Compound, Space group, Case, Functional, Remark, Result
amorphous As46Si10Se28Te16, -, -, ML-r2SCAN+D3, a learned potential made the glass, ΔE_f 0.0 eV/atom
Au(111)/tetragonal GeO2(101) interface, -, -, ML-r2SCAN+rVV10 with HSE06 band edges, this method failed a lab check, Φ_Bn 0.5 eV
C38H22Br2N2O6Mg, P-1, -, ML-r2SCAN+rVV10, -, CBM effective mass 8 m₀
calcite-type CaCO3(10−14)/Ag(001) interface, -, -, ML-r2SCAN+rVV10 with HSE06 band edges, -, Φ_Bn 3.5 eV
MgSb2Te4, P-1, -, ML-HSE, -, clamped-ion dielectric permittivity ε(∞) 15
HfTe2(0001)/NaMgF3(010) interface, -, -, ML-r2SCAN+rVV10 with HSE06 band edges, this method failed a lab check, Φ_Bn 4.8 eV
NaSiTe2, P-1, "neutral vacant tellurium site, Te-rich", ML-r2SCAN+rVV10, -, formation enthalpy 1.4 eV
In0.5625Ga0.4375As0.0625P0.9375/ZnS0.3125Se0.5Te0.1875 on GaAs(110), -, -, ML-HSE06 with spin–orbit coupling, this method failed a lab check, ΔE_c (ZnS0.3125Se0.5Te0.1875 relative to In0.5625Ga0.4375As0.0625P0.9375) 0.0 eV